Estimates, from a fitted model

Columns: ML-estimated bulk modulus K [GPa]; ML-estimated Debye temperature [K]; ML-estimated enthalpy of formation from the elements [eV per atom]; ML-estimated shear modulus [GPa]
Rh12Se | 243 414 -0.02 121
Cr6GaGeOs4 (P63/mmc, hexagonal) | 246 400 -0.08 108
NaNH1.92Zr0.08 (Fddd, orthorhombic) | 19.5 371 -0.39 13.5
Mg2MnF6 | 97 534 -3.58 45.3
CoV2Mn2La12Sb5 | 51 175 -0.68 24.2
PrTbSe3 | 70 234 -2.14 31.8
Zr0.96P0.04 | 96 278 -0.22 39.1
Co0.9Se0.1Cl | 34.3 229 -0.76 14.2
NdPWO | 133 315 -1.92 64
GaVLi2O5 | 80 532 -2.40 46.9
ZnSc2SO7 | 109 496 -2.73 47.9
InY3O | 88 328 -1.60 55
K(IrSb3)4 | 98 238 -0.35 47.6
FeBrO | 32.6 234 -1.25 18.7
Zn3Al | 78 335 -0.06 35.0
Ba2NdCu3C0.137N6.713 | 85 324 -0.47 44.0